Formula; Space group; System; Theory; Result
SrZnSi; P63/mmc; (0001) surface; ML-r2SCAN; work function Φ 1.60 eV
La3Al27Ru2Au; C2/m; -; ML-r2SCAN; estimated band gap 0.00 eV